Formula	Functional	Remark	φ<sub>Bn</sub> [eV]
InAlP<sub>2</sub> (110) covered by Mg<sub>2</sub>Y	ML-r2SCAN with HSE06 band edges	this method failed a lab check	0.84
Ge (001) covered by Tl	ML-r2SCAN with HSE06 band edges	this method failed a lab check	0.69
Cd<sub>2</sub>SeTe (110) covered by MoNi<sub>3</sub>	ML-r2SCAN with HSE06 band edges	this method failed a lab check	-0.25
β-Ga<sub>2</sub>O<sub>3</sub> (001) covered by Na	ML-r2SCAN with HSE06 band edges	this method failed a lab check	0.11
SiGe (110) covered by ScIr	ML-r2SCAN with HSE06 band edges	this method failed a lab check	0.50
GaAs (001) covered by WB	ML-r2SCAN with HSE06 band edges	this method failed a lab check	0.68
ZnO (000-1) covered by Y<sub>2</sub>Au	ML-r2SCAN with HSE06 band edges	this method failed a lab check	-0.08
AlGaN<sub>2</sub> (0001) covered by RhIn	ML-r2SCAN with HSE06 band edges	this method failed a lab check	1.55
F-terminated diamond (110) covered by TaGe<sub>2</sub>	ML-r2SCAN with HSE06 band edges	this method failed a lab check	0.96
InAs (001) covered by VB<sub>2</sub>	ML-r2SCAN with HSE06 band edges	this method failed a lab check	-0.46
Si (001) covered by HfRh	ML-r2SCAN with HSE06 band edges	this method failed a lab check	0.44
diamond (001) covered by Mo<sub>2</sub>N	ML-r2SCAN with HSE06 band edges	this method failed a lab check	4.32